1. ScAg5S4 (C2/m): ML-DFT-r2SCAN m<sub>h</sub>* 0.64 m_e